Estimated by a model fitted to DFT

surrogate r2SCAN+rVV10 predicts that a film of hexagonal Nb3Te4(10-10) on orthorhombic Pd3S(001) has a work of separation per unit area of 1.92 J/m². surrogate r2SCAN+rVV10 gives R-3 BiI3(01-12) on R-3m KNdS2(0001) a work of separation per unit area of 0.35 J/m². surrogate r2SCAN+rVV10 gives a film of hexagonal Ru(10-11) on hexagonal TaB2(0001) a work of separation per unit area of 5.98 J/m². surrogate r2SCAN+rVV10 gives a film of tetragonal BaTiO3(110) on chalcopyrite CaGeN2(110) a work of separation per unit area of 1.13 J/m². surrogate r2SCAN+rVV10 predicts that a film of bcc W(110) on monoclinic TaON(111) (remark: this method failed a lab check: work of separation) has a work of separation per unit area of 2.92 J/m². surrogate r2SCAN+rVV10 gives a film of cubic ErSb(100) on tetragonal CdSnAs2(100) (remark: this method failed a lab check: work of separation) a work of separation per unit area of 0.71 J/m². surrogate r2SCAN+rVV10 predicts that a film of monoclinic TaTe2(20-1) on tetragonal Mo5Si3(100) has a work of separation per unit area of 1.36 J/m². surrogate r2SCAN+rVV10 predicts that a film of hexagonal LaZn5(10-10) on rhombohedral NiS(11-20) has a work of separation per unit area of 2.55 J/m². surrogate r2SCAN+rVV10 predicts that a film of fcc Pb(111) on hexagonal WC(10-10) has a work of separation per unit area of 1.76 J/m². surrogate r2SCAN+rVV10 gives a film of rhombohedral RbLaS2(10-14) on rhombohedral NiBr2(0001) a work of separation per unit area of 0.32 J/m². surrogate r2SCAN+rVV10 gives a film of pyrochlore Gd2Ti2O7(110) on orthorhombic Sr3GeO(100) a work of separation per unit area of 1.38 J/m². surrogate r2SCAN+rVV10 gives CuZn(110)/Ga2O3(11−20) (corundum structure) (remark: this method failed a lab check: a work of adhesion's change between two substrates) an interface separation energy of 1.46 J/m². surrogate r2SCAN+rVV10 gives I4/mcm Hf2Ge(101) on P63/mmc Tb(0001) a work of separation per unit area of 3.01 J/m². surrogate r2SCAN+rVV10 gives a film of hexagonal ScTe(10-13) on hexagonal CrSb(0001) a work of separation per unit area of 1.51 J/m². surrogate r2SCAN+rVV10 gives a film of cubic Pd13Te3(111) on hexagonal Zr(0001) a work of separation per unit area of 4.41 J/m². surrogate r2SCAN+rVV10 gives a film of orthorhombic Y4C5(010) on enargite-type Cu3PSe4(010) (remark: this method failed a lab check: work of separation) a work of separation per unit area of 3.21 J/m².